Estimates for ideal, clean interfaces

crystal & method & remark & work of interfacial separation [J m⁻²] \\
\hline
manganese titanate (0001) with a TbZn(111) overlayer & ML-predicted r2SCAN+rVV10 & this method failed a lab check: work of separation & 2.84 \\